Compound; Symmetry; System; Theory; Remark; Result
Na(110) (Im-3m)/Bi2Sn2O7(110) (Fd-3m); -; -; ML-r²SCAN+rVV10; this method failed a lab check; ideal work of separation (W_sep) 1.4 J m⁻²
RhSi/F-terminated diamond(110) metal-semiconductor junction; -; -; ML-r²SCAN; -; energy per unit interface area -3.0 J m⁻²
Li8PtO6 (lithium platinum oxide); No. 148; lithium vacancy; ML-r²SCAN; further charges may be stable; charge-state transition level (+/0) referenced to the VBM 0.3 eV
Ta4WMn5 intermetallic; No. 123; -; ML-r²SCAN; -; ω_p 4.1 eV